Compound	Symmetry	Case	Functional	Remark	Result
Lu4MnSi2Sn5Rh9	Pbam	(031) surface	ML-RPBE	-	adsorption energy of H by RPBE -0.6 eV
B<sub>2</sub>(CN<sub>2</sub>)F<sub>2</sub>	P-3m1	-	ML-rev-vdW-DF2	-	estimated band gap 3.3 eV
LiNb3O8	P21/c	(010) surface, from the bulk band edges	ML-HSE06	-	ionization energy 9.3 eV
a-Mo<sub>59</sub>Pd<sub>41</sub>	-	-	ML-r2SCAN	a learned potential made the glass	density 10.7 g/cm³
Os<sub>3</sub>Hf in contact with amorphous Al<sub>2</sub>O<sub>3</sub>	-	-	ML-r2SCAN	a learned potential made the glass; this method failed a lab check	effective work function 4.1 eV
amorphous La45Ti25Si19Sc11 oxide	-	-	ML-r2SCAN	a learned potential made the glass	static dielectric constant 20
Ba<sub>2</sub>Cu(BO<sub>3</sub>)<sub>2</sub>	C2/m	-	ML-r2SCAN	-	mean electron mass 7 m_e
Cs<sub>3</sub>Tl<sub>9</sub>Cd<sub>22</sub>Te<sub>27</sub>S (0001) surface	P-3m1	-	ML-r2SCAN+rVV10	-	ionization energy 3.7 eV
Li<sub>3</sub>Cr<sub>2</sub>(AsO<sub>4</sub>)<sub>3</sub>	Ia-3d	-	ML-HSE06	-	electronic permittivity 3.3
Pd4BiAs	C2/c	(100) surface	an ML model of the study of adsorption in HSE06 (starting from r2SCAN's structures)	-	adsorption energy of H2O by HSE06 -0.2 eV
HfS<sub>3</sub>(001)/TiPtGe(110) heterojunction	-	-	ML-r2SCAN+rVV10 with HSE06 band edges	-	valence offset (film less substrate) -1.1 eV
C<sub>46</sub>H<sub>26</sub>Cl<sub>6</sub>	P-1	-	ML-r2SCAN+rVV10	-	mean electron mass 4 m_e